ML-DFT (r2SCAN) gives Y2Au4Ti5 in Fmmm an imaginary part of the dielectric constant due to interband transitions at 1.5 eV of 27.0. ML-r²SCAN shifted to the HSE06 gap predicts that Cs₃F₂₄La₄Rb₉ in No. 2 has a Δn (long-wavelength limit) of 0.0031. ML-DFT (r2SCAN) predicts that CaLa3Zn2 in P3121 has a bulk/shear modulus ratio of 1.86. ML-DFT (r2SCAN) predicts that La₄MnOSe₆ in No. 186 has a longitudinal wave velocity of 4.12 km/s. ML-DFT (r2SCAN) predicts that Bi₂FeMgZr₂ in No. 122 has a maximum longitudinal piezoelectric coefficient e_33* of 0.94 C/m². ML-hybrid DFT (HSE06) gives Y2Cu2Br2TeSe in P4mm an estimated band gap in the presence of spin-orbit coupling of 1.44 eV. ML-DFT (r2SCAN) gives Au₅La₈Rh in No. 82 a product of resistivity and electron mean free path along the least favourable axis of 37.3 ×10⁻¹⁶ Ω m². ML-hybrid DFT (HSE06) gives PrIn3(LaO3)4 in R32 a reflectance in the transparent region below the gap of 0.116. ML-DFT (r2SCAN) gives Ca₇N₆Pd in No. 72 a m_e*[001] of 5.6 m_e. ML-r²SCAN+rVV10 predicts that Ba₃ClF₄S in No. 166 has a ρ of 4.50 g cm⁻³. ML-DFT (r2SCAN) predicts that Fe8Si2S in C2/m has a lightness in the CIE L*a*b* color space of 78.2. ML-DFT (r2SCAN) gives Zn2ScPt4P3 in P-4m2 an imaginary part of the dielectric constant due to interband transitions at 0.75 eV of 27.2.